Estimates for ideal, clean interfaces

According to estimated r2SCAN+rVV10, F-43m ZrCoBi(110) on Pnma YF3(010) has a work of separation of 0.76 J/m².
At the estimated r2SCAN+rVV10 level, a film of Ta2GaC(0001) on SrSn(001) shows a work of separation of 2.13 J/m².
At the estimated r2SCAN+rVV10 level, Pna21 BeSiN2(010) on P21/m TiS3(10-1) shows a work of separation of 0.39 J/m².
At the estimated r2SCAN+rVV10 level, a film of TaSe3(001) on Ni3S2(01-12) shows a work of separation of 1.48 J/m².
At the estimated r2SCAN+rVV10 level, a film of LaPt2(110) on GaAs(110) (remark: this method failed a lab check: work of separation) shows a work of separation of 1.89 J/m².
At the estimated r2SCAN+rVV10 level, a film of TaIrTe4(001) on YSi(010) shows a work of separation of 1.22 J/m².
At the estimated r2SCAN+rVV10 level, a film of TiAl3(101) on LiCl(100) (remark: this method failed a lab check: work of separation) shows a work of separation of 0.38 J/m².
At the estimated r2SCAN+rVV10 level, a film of MoB2(10-14) on ScAlO3(100) (remark: this method failed a lab check: work of separation) shows a work of separation of 1.56 J/m².
According to estimated r2SCAN+rVV10, a film of YIr2(111) on Rh2P(111) has a work of separation of 3.09 J/m².
According to estimated r2SCAN+rVV10, P63/mmc Ti3AlC2(0001) on Fm-3m ZrB12(110) has a work of separation of 5.5 J/m².
At the estimated r2SCAN+rVV10 level, a film of Co2FeAl(110) on CrO2(110) shows a work of separation of 2.06 J/m².
At the estimated r2SCAN+rVV10 level, a film of PtSi(100) on NdNbO4(010) (remark: this method failed a lab check: work of separation) shows a work of separation of 1.23 J/m².